Approximate values from a learned model for materials that may not exist

Sn2OP2 (Pbcn) by ML-HSE06 → estimated least direct gap 1.22 eV